* Pt5InMg (P4/mmm), (112) slab: ML-RPBE DFT-RPBE adsorption energy E_ads of O 0.85 eV